Estimated by a model fitted to DFT

formula	symmetry	system	theory	result
bixbyite In2O3	Ia-3	Ge on In's site next to Sc on In's site	estimated HSE06	E_bind (n-type limit, E_F = E_c, positive means attraction) 0.03 eV
monoclinic ZrO2	P2_1/c	Y_Zr-Zr_O complex	estimated HSE06	E_bind (Y_Zr′ + Zr_O^•••• ⇌ (Y_Zr-Zr_O)^•••, positive means attraction) 1.25 eV
beta-Ga2O3	-	Cl_O-Nb_Ga complex	ML-HSE06	E_bind (neutral pair from neutral constituents, positive means attraction) -0.03 eV
hexagonal GaN	-	Hf_Ga-V_Ga complex	surrogate HSE06	E_bind (Hf_Ga^• + V_Ga′ ⇌ (Hf_Ga-V_Ga)^×, positive means attraction) 1.04 eV
ordered Hf0.5Zr0.5O2	Pc	Cu_Zr-Y_Hf complex, chemically ordered alloy	surrogate HSE06	E_bind (neutral pair from neutral constituents, positive means attraction) 1.02 eV
2H-WS2	-	Sb_W-V_W complex	ML-predicted HSE06	E_bind (Sb_W′ + V_W^× + h⁺ ⇌ (Sb_W-V_W)^×, positive means attraction) 0.49 eV
baddeleyite-type HfO2	-	P_Hf-V_Hf complex	ML-HSE06	E_bind (P_Hf^• + V_Hf^× ⇌ (P_Hf-V_Hf)^•, positive means attraction) 0.8 eV
sinoite (Si2N2O)	-	F_O-Be_i complex	surrogate HSE06	E_bind (F_O^• + Be_i^× ⇌ (F_O-Be_i)^•, positive means attraction) 2.91 eV